Estimated by a model fitted to DFT

* 4H-carborundum, Ge replacing Si complexed with a vanadium interstitial: ML-estimated HSE06 binding energy E$_{b}$ (isolated defects minus complex) for $\mathrm{Ge_{Si}}^{0}$ + $\mathrm{vanadium_{i}}^{-}$ → ($\mathrm{Ge_{Si}}$-$\mathrm{vanadium_{i}}$)$^{-}$ 0 eV
* orthorhombic hafnium(IV) oxide [Pca2$_{1}$], nearest-neighbor $\mathrm{Ta_{Hf}}$–$\mathrm{Fe_{i}}$ pair: ML-predicted HSE06 binding energy E$_{b}$ (isolated defects minus complex) for $\mathrm{Ta_{Hf}}^{3-}$ + $\mathrm{Fe_{i}}^{2-}$ → ($\mathrm{Ta_{Hf}}$-$\mathrm{Fe_{i}}$)$^{5-}$ 0.55 eV